ML estimates for materials that may not exist (not simulated directly).

KSrScF6 (space group P-31c) by ML-r2SCAN → electron effective mass in the ab plane 5.1 mₑ
RbTlSn2Br6 (space group R3) by ML-r²SCAN+rVV10 → electron effective mass in the ab plane 1.06 mₑ
GeVO4F (space group P4/nmm) by ML-r²SCAN+U → electron effective mass in the ab plane 2.25 mₑ
KCd2Be2As2P (space group R-3m) by ML-r2SCAN → electron effective mass in the ab plane 0.216 mₑ
Na2SrPaS4 (space group I-4m2) by ML-r2SCAN → electron effective mass in the ab plane 4.1 mₑ
Zn2AsCl (space group I-42d) by ML-r²SCAN+rVV10 → electron effective mass in the ab plane 0.169 mₑ
Nb3PI4Cl3 (space group P3m1) by ML-r²SCAN+rVV10 → electron effective mass in the ab plane 4.1 mₑ
Ho2TiF6 (space group P-3m1) by ML-r²SCAN+U → electron effective mass in the ab plane 3.5 mₑ
Rb2TiV2O8 (space group P4bm) by ML-r2SCAN → electron effective mass in the ab plane 4.0 mₑ
Bi9In5S21 (space group R3) by ML-r2SCAN → electron effective mass in the ab plane 0.76 mₑ
Cs3I2Br (space group P-3m1) by ML-r²SCAN+rVV10 → electron effective mass in the ab plane 0.39 mₑ
HoNbO4 (space group I41/a) by ML-r2SCAN → electron effective mass in the ab plane 2.22 mₑ
Ba3Ho2O5Cl2 (space group I4/mmm) by ML-r2SCAN → electron effective mass in the ab plane 0.50 mₑ
Ba2ZrSe4 (space group I4/mmm) by ML-r²SCAN+rVV10 → electron effective mass in the ab plane 0.166 mₑ
NaPt2S3 (space group P63mc) by ML-r2SCAN → electron effective mass in the ab plane 0.47 mₑ
Gd2Si2O7 (space group P43212) by ML-r2SCAN → electron effective mass in the ab plane 32 mₑ
K3GdNb2O8 (space group P-3m1) by ML-r2SCAN → electron effective mass in the ab plane 0.89 mₑ
Ba2AuGaO6 (space group R-3m) by ML-r2SCAN → electron effective mass in the ab plane 2.05 mₑ
Rb2CaCdF6 (space group P4/mmm) by ML-r2SCAN → electron effective mass in the ab plane 0.53 mₑ
Ca4P2O (space group I4/mmm) by ML-r²SCAN+rVV10 → electron effective mass in the ab plane 0.270 mₑ
AgGaTe2 (space group I-42d) by ML-r2SCAN → electron effective mass in the ab plane 0.082 mₑ
MgMnCl4 (space group R-3m) by ML-r²SCAN+U+rVV10 → electron effective mass in the ab plane 1.65 mₑ
CsTlGeF2Cl2 (space group I4mm) by ML-r²SCAN+rVV10 → electron effective mass in the ab plane 0.41 mₑ
Zr3RuO8 (space group R-3m) by ML-r²SCAN+rVV10 → electron effective mass in the ab plane 3.4 mₑ
BaCa8P6 (space group R-3) by ML-r²SCAN+rVV10 → electron effective mass in the ab plane 1.13 mₑ
Mg2Ti3O8 (space group R-3m) by ML-r2SCAN → electron effective mass in the ab plane 1.13 mₑ
Cd3Te2Br2 (space group P42/nmc) by ML-r²SCAN+rVV10 → electron effective mass in the ab plane 0.202 mₑ
HfMo2O8 (space group P-3m1) by ML-r²SCAN+rVV10 → electron effective mass in the ab plane 0.70 mₑ
RbYSe2 (space group R-3m) by ML-r²SCAN+rVV10 → electron effective mass in the ab plane 0.48 mₑ
Nb3SIBr6 (space group P4/n) by ML-r²SCAN+rVV10 → electron effective mass in the ab plane 8.0 mₑ
RbKCaCl4 (space group I4mm) by ML-r²SCAN+rVV10 → electron effective mass in the ab plane 0.45 mₑ
Zn2Si3O8 (space group P63mc) by ML-r2SCAN → electron effective mass in the ab plane 0.44 mₑ